{"compound": "CHgTi3", "space_group": "No. 221", "method": "ML-DFT (r2SCAN)", "mean linear thermal expansion at 300 K [ppm/K]": 6.8}
{"compound": "CoGeHf8Si9", "space_group": "No. 5", "method": "ML-r2SCAN, quasi-harmonic to first order", "mean linear thermal expansion at 300 K by r2SCAN [10⁻⁶/K]": 8.4}
{"compound": "trirutile-type Bi2MgO6", "method": "ML-DFT (r2SCAN)", "mean linear thermal expansion at 300 K [ppm/K]": 5.7}
{"compound": "BaRuGe", "space_group": "P4/nmm", "method": "ML-r2SCAN+rVV10", "mean linear thermal expansion at 300 K [ppm/K]": 12.7}
{"compound": "Cl6In3LiTl2", "space_group": "No. 14", "method": "ML-r2SCAN, quasi-harmonic to first order", "mean linear thermal expansion at 300 K by r2SCAN [10⁻⁶/K]": 33.8}
{"compound": "AuNb2W", "space_group": "No. 65", "method": "ML-r2SCAN, quasi-harmonic to first order", "mean linear thermal expansion at 300 K by r2SCAN [10⁻⁶/K]": 7.2}
{"compound": "K4BaSb2", "space_group": "R-3m", "method": "ML-r2SCAN+rVV10, quasi-harmonic to first order", "mean linear thermal expansion at 300 K by r2SCAN [10⁻⁶/K]": 27.0}
{"compound": "LiPt2Zr15", "space_group": "No. 187", "method": "ML-r2SCAN, quasi-harmonic to first order", "mean linear thermal expansion at 300 K by r2SCAN [10⁻⁶/K]": 7.9}
{"compound": "Al3O6Po", "space_group": "No. 12", "method": "ML-DFT (r2SCAN)", "mean linear thermal expansion at 300 K [ppm/K]": 5.9}
{"compound": "Ni5O4Se", "space_group": "P63/mmc", "method": "ML-r2SCAN, quasi-harmonic to first order", "mean linear thermal expansion at 300 K by r2SCAN [10⁻⁶/K]": 11.9}
{"compound": "Co2HfInRhTa2Zr2", "space_group": "No. 156", "method": "ML-r2SCAN, quasi-harmonic to first order", "mean linear thermal expansion at 300 K by r2SCAN [10⁻⁶/K]": 7.3}
{"compound": "BiPd", "space_group": "No. 194", "method": "ML-r2SCAN, quasi-harmonic to first order", "mean linear thermal expansion at 300 K by r2SCAN [10⁻⁶/K]": 13.5}
{"compound": "C16H20O2", "space_group": "No. 2", "method": "ML-DFT (r2SCAN)", "mean linear thermal expansion at 300 K [ppm/K]": 24.5}
{"compound": "Cu2GeS3", "space_group": "No. 44", "method": "ML-r2SCAN, quasi-harmonic to first order", "mean linear thermal expansion at 300 K by r2SCAN [10⁻⁶/K]": 11.5}
{"compound": "CuMg6O7", "space_group": "No. 148", "method": "ML-r2SCAN, quasi-harmonic to first order", "mean linear thermal expansion at 300 K by r2SCAN [10⁻⁶/K]": 11.2}
{"compound": "Ba26N21NbNi18Sb3", "space_group": "No. 4", "method": "ML-DFT (r2SCAN)", "mean linear thermal expansion at 300 K [ppm/K]": 11.7}
{"compound": "NiO4Sr3", "space_group": "No. 65", "method": "ML-DFT (r2SCAN)", "mean linear thermal expansion at 300 K [ppm/K]": 14.2}
{"compound": "Sr2SnO4", "space_group": "I41/amd", "method": "ML-r2SCAN, quasi-harmonic to first order", "mean linear thermal expansion at 300 K by r2SCAN [10⁻⁶/K]": 9.4}
{"compound": "AuNSSi", "space_group": "No. 29", "method": "ML-DFT (r2SCAN)", "mean linear thermal expansion at 300 K [ppm/K]": 5.8}
{"compound": "Cu2MgSnTe4", "space_group": "No. 121", "method": "ML-r2SCAN, quasi-harmonic to first order", "mean linear thermal expansion at 300 K by r2SCAN [10⁻⁶/K]": 8.6}
{"compound": "C2CrY", "space_group": "No. 62", "method": "ML-r2SCAN, quasi-harmonic to first order", "mean linear thermal expansion at 300 K by r2SCAN [10⁻⁶/K]": 7.0}
{"compound": "Au6LiMn2Pd2", "space_group": "No. 123", "method": "ML-r2SCAN, quasi-harmonic to first order", "mean linear thermal expansion at 300 K by r2SCAN [10⁻⁶/K]": 16.8}
{"compound": "Pd3PtSr2Zn4", "space_group": "No. 139", "method": "ML-r2SCAN, quasi-harmonic to first order", "mean linear thermal expansion at 300 K by r2SCAN [10⁻⁶/K]": 14.7}
{"compound": "In2Rh4S9", "space_group": "No. 165", "method": "ML-r2SCAN+rVV10", "mean linear thermal expansion at 300 K [ppm/K]": 7.5}
{"compound": "MoO4Rb2", "space_group": "No. 227", "method": "ML-r2SCAN+rVV10, quasi-harmonic to first order", "mean linear thermal expansion at 300 K by r2SCAN [10⁻⁶/K]": 21.2}
{"compound": "Nb3SeSi3", "space_group": "No. 176", "method": "ML-r2SCAN+rVV10, quasi-harmonic to first order", "mean linear thermal expansion at 300 K by r2SCAN [10⁻⁶/K]": 7.0}
{"compound": "Ag6B4Ca", "space_group": "No. 191", "method": "ML-r2SCAN, quasi-harmonic to first order", "mean linear thermal expansion at 300 K by r2SCAN [10⁻⁶/K]": 15.8}
{"compound": "CaIn3Ir2", "space_group": "No. 63", "method": "ML-r2SCAN, quasi-harmonic to first order", "mean linear thermal expansion at 300 K by r2SCAN [10⁻⁶/K]": 11.2}
{"compound": "NSi3", "space_group": "No. 115", "method": "ML-DFT (r2SCAN)", "mean linear thermal expansion at 300 K [ppm/K]": 4.2}
{"compound": "LaYAlGe", "space_group": "Amm2", "method": "ML-r2SCAN, quasi-harmonic to first order", "mean linear thermal expansion at 300 K by r2SCAN [10⁻⁶/K]": 10.6}
{"compound": "HfZn2", "space_group": "P6/mmm", "method": "ML-DFT (r2SCAN)", "mean linear thermal expansion at 300 K [ppm/K]": 11.4}
{"compound": "BaMg5", "space_group": "No. 191", "method": "ML-DFT (r2SCAN)", "mean linear thermal expansion at 300 K [ppm/K]": 20.6}